# Predictions of a model fitted to DFT for real and hypothetical materials

* LiCs2HCl6 in No. 14: ML-r2SCAN+rVV10 ΔHf -1.53 eV atom⁻¹
* Ti7MnO16 in No. 11: ML-HSEsol ΔHf -3.06 eV atom⁻¹
* ordered W0.25Mo0.75Re in No. 12: ML-r2SCAN ΔHf 0.03 eV atom⁻¹
* Na2UPbO6 in P-1: ML-r2SCAN ΔHf -2.23 eV atom⁻¹
* La6Ge9AsN19 in No. 17: ML-r2SCAN ΔHf -0.73 eV atom⁻¹
* AlCuLi2 in No. 216: ML-PBEsol ΔHf -0.16 eV atom⁻¹
* Pt7Fe2 in No. 69: ML-r2SCAN ΔHf -0.22 eV atom⁻¹
* W2Np3O16F2 in No. 148: ML-r2SCAN+U+rVV10 ΔHf -2.55 eV atom⁻¹
* FeGe8O10 in No. 43: ML-r2SCAN ΔHf -1.26 eV atom⁻¹
* YSi6AgTe9Se2 in P-1: ML-r2SCAN ΔHf -0.33 eV atom⁻¹
* NaMn3Fe2O11H3 in No. 176: ML-r2SCAN+U ΔHf -1.70 eV atom⁻¹
* BiAg2Pd3 in No. 65: ML-r2SCAN ΔHf -0.14 eV atom⁻¹
* Au4HgSn4Ba3 in No. 8: ML-r2SCAN ΔHf -0.66 eV atom⁻¹
* Li3Be24Al3Hg7Te33 in C222: ML-r2SCAN ΔHf -0.45 eV atom⁻¹
* GaPtCsGe2 in No. 119: ML-r2SCAN ΔHf -0.29 eV atom⁻¹
* Cu6FeY2 in No. 55: ML-r2SCAN ΔHf -0.10 eV atom⁻¹